| crystal | symmetry | method | result |
|---|---|---|---|
| LiTbSb₂ | P4/nmm, No. 129 | ML-r2SCAN, from the Fermi surface | mean plasma frequency 4.35 eV |
| Sc₉Al₈B₁₂ | P3̄m1, No. 164 | ML-r2SCAN | plasma frequency 3.06 eV |
| Ba2PtInO6 | Fm-3m | ML-r2SCAN | plasma frequency 1.54 eV |
| Ti9C2N4 | P-62m | ML-r2SCAN | plasma frequency 2.67 eV |
| Nb₅Ni₄Ag | P4/mmm, No. 123 | ML-r2SCAN | plasma frequency 5.33 eV |
| GaTaSe₄ | Pm, No. 6 | ML-r2SCAN+rVV10 | plasma frequency 0.53 eV |
| Sr₂Pd₅As₂ | P4/mmm, No. 123 | ML-r2SCAN | plasma frequency 3.45 eV |
| ScNbN₂ | P6̄m2, No. 187 | ML-r2SCAN, from the Fermi surface | mean plasma frequency 0.75 eV |
| Ba2SrYPt | P4/mmm | ML-r2SCAN | plasma frequency 2.28 eV |
| DyCu₄In | F4̄3m, No. 216 | ML-r2SCAN | plasma frequency 1.30 eV |
| Mg₂Mn₄Fe₉Os₉ | P4/mmm, No. 123 | ML-r2SCAN | plasma frequency 2.64 eV |
| NiFeC | Fmmm, No. 69 | ML-r2SCAN+rVV10 | plasma frequency 2.70 eV |
| ZnNi₁₀AgPd₁₂ | C2/m, No. 12 | ML-r2SCAN | plasma frequency 4.97 eV |
| Sc₃Pt₂Si₄ | Pnma, No. 62 | ML-r2SCAN | plasma frequency 2.38 eV |
| Ag₂Au₅Zn₄ | P1̄, No. 2 | ML-r2SCAN | plasma frequency 6.69 eV |
| ordered Ba₁.₅Ca₀.₅Zn | P4mm, No. 99 | ML-r2SCAN | plasma frequency 2.98 eV |